Rough figures, taken from calculations and perturbed at random

According to approximate HSE06, a complex of an extra O atom between lattice sites and Cl at a site normally held by O at nearest-neighbour separation in α-Al2O3 has a binding energy (positive if they attract) (Cl_O(+1) + O_i(0) → Cl_O–O_i(+1)) of 0.32 eV.